Output of a DFT surrogate for known or invented materials (not first-principles results).

Calculations on the interface of InxAl1−xAs (x = 0.5) with Hg0.625Mg0.375Se0.5Te0.5 on InP(001) with ML-HSE06 with spin–orbit coupling (remark: this method failed a lab check) yield a conduction-band edge of Hg0.625Mg0.375Se0.5Te0.5 above that of In0.5Al0.5As of -0.57 eV.